Surrogate-model predictions

With ML-estimated r2SCAN+rVV10, we obtain for Sc₅Si₃ (0001) on top of PtIn₂ (111) a work of separation per unit area of 2.8 J m-2.
Calculations on Fdd2 Y3Ge5(010) on P42/mnm MoO2(100) with ML-estimated r2SCAN+rVV10 yield a work of separation per unit area of 1.8 J m-2.
Calculations on Bi₄Se₃ (0001) on top of Sb₂S₃ (100) with ML-estimated r2SCAN+rVV10 (remark: this method failed a lab check: work of separation) yield a work of separation per unit area of 0.3 J m-2.
With ML-estimated r2SCAN+rVV10, we obtain for F-43m InAs(110) on C2/c SrSiO3(100) a work of separation per unit area of 0.7 J m-2.
With ML-estimated r2SCAN+rVV10, we obtain for In (001) on top of ScGe (010) a work of separation per unit area of 1.3 J m-2.
With ML-estimated r2SCAN+rVV10, we obtain for TiIr₃ (100) on top of Zn (0001) a work of separation per unit area of 3.9 J m-2.
With ML-estimated r2SCAN+rVV10, we obtain for I-42d ZnGeP2(100) on Fd-3m La2Sn2O7(100) a work of separation per unit area of 2.9 J m-2.
With ML-estimated r2SCAN+rVV10, we obtain for P4/mbm RbAlF4(100) on P63mc GaN(10-10) a work of separation per unit area of 0.9 J m-2.
Calculations on NiAl (111) on top of Al (100) with ML-estimated r2SCAN+rVV10 yield a work of separation per unit area of 3.5 J m-2.
With ML-estimated r2SCAN+rVV10, we obtain for Fm-3m Co2FeSi(110) on P21/c Ca3WO6(010) (remark: this method failed a lab check: work of separation) a work of separation per unit area of 1.9 J m-2.
With ML-estimated r2SCAN+rVV10, we obtain for F-43m CdTe(111)B on P63/mmc BN(0001) a work of separation per unit area of 0.3 J m-2.
Calculations on In (001) on top of Sr₃BiN (100) with ML-estimated r2SCAN+rVV10 (remark: this method failed a lab check: work of separation) yield a work of separation per unit area of 1.1 J m-2.
Calculations on LaRh₂ (111) on top of ZnSiO₃ (110) with ML-estimated r2SCAN+rVV10 (remark: this method failed a lab check: work of separation) yield a work of separation per unit area of 1.8 J m-2.
Calculations on Ru₂Si (001) on top of tetragonal YSi₂ (001) with ML-estimated r2SCAN+rVV10 yield a work of separation per unit area of 4 J m-2.
Calculations on Nb₃Sn (110) on top of Cu (110) with ML-estimated r2SCAN+rVV10 yield a work of separation per unit area of 3.7 J m-2.
Calculations on TaB₂ (0001) on top of YGa₂ (10-11) with ML-estimated r2SCAN+rVV10 yield a work of separation per unit area of 3.7 J m-2.
With ML-estimated r2SCAN+rVV10, we obtain for I-42d ZnSnSb2(110) on Pnma YF3(010) a work of separation per unit area of 0.3 J m-2.
Calculations on a Ce (001)/C-terminated Ti₃AlC (001) stack with ML-estimated r2SCAN+rVV10 (remark: this method has passed no lab check, and failed one on pairs that react) yield an interface separation energy of 2.5 J m-2.
With ML-estimated r2SCAN+rVV10, we obtain for P6/mmm SrPd5(10-10) on C2/m Ni3Sn4(100) a work of separation per unit area of 3.4 J m-2.
Calculations on Pm-3m Ti3InN(110) on Fm-3m SrF2(110) with ML-estimated r2SCAN+rVV10 (remark: this method failed a lab check: work of separation) yield a work of separation per unit area of 1.7 J m-2.
Calculations on P42/mnm MoO2(001) on Fm-3m ScS(100) with ML-estimated r2SCAN+rVV10 yield a work of separation per unit area of 1.7 J m-2.
With ML-estimated r2SCAN+rVV10, we obtain for CaZrO₃ (010) on top of InGaO₃ (0001) a work of separation per unit area of 1.4 J m-2.
Calculations on CuInO₂ (01-12) on top of GaSb (110) with ML-estimated r2SCAN+rVV10 yield a work of separation per unit area of 1 J m-2.
Calculations on LuRh₂ (111) on top of RuP₂ (010) with ML-estimated r2SCAN+rVV10 (remark: this method failed a lab check: work of separation) yield a work of separation per unit area of 3.4 J m-2.